Surrogate-model predictions

Compound  Method  Remark  Work per unit area to separate the interface into two free surfaces [J m⁻²]
cubic Ca(111) on a cubic Li(100) substrate  ML-predicted r2SCAN+rVV10  -  0.87
P4/mmm NbIr(101) on R-3m KErTe2(10-14)  ML-predicted r2SCAN+rVV10  this method failed a lab check: work of separation  1.58
cubic PrMg₂(111) on a cubic TbTe(100) substrate  ML-predicted r2SCAN+rVV10  -  1.34
I222 Ag2BaSnS4(001) on Pa-3 MgTe2(100)  ML-predicted r2SCAN+rVV10  -  0.78
cubic Ni₃Si(111) on an orthorhombic PdGe(101) substrate  ML-predicted r2SCAN+rVV10  -  3.06
cubic K₂SnCl₆(110) on a cubic LiBr(100) substrate  ML-predicted r2SCAN+rVV10  -  0.15
cubic PrHg(100) on a tetragonal Cr₅B₃(001) substrate  ML-predicted r2SCAN+rVV10  -  4
monoclinic NbAs₂(001) on an orthorhombic Zr₂Se(100) substrate  ML-predicted r2SCAN+rVV10  -  2.04
cubic MgIn₂S₄(100) on an orthorhombic Rb₂Se₃(010) substrate  ML-predicted r2SCAN+rVV10  -  0.57
cubic MgCu₂(100) on a tetragonal InBi(001) substrate  ML-predicted r2SCAN+rVV10  -  1.69
cubic Mo₃Si(111) on a cubic Pd(111) substrate  ML-predicted r2SCAN+rVV10  -  4.56
orthorhombic Ir₂Si(010) on a tetragonal W₂B(001) substrate  ML-predicted r2SCAN+rVV10  -  5.76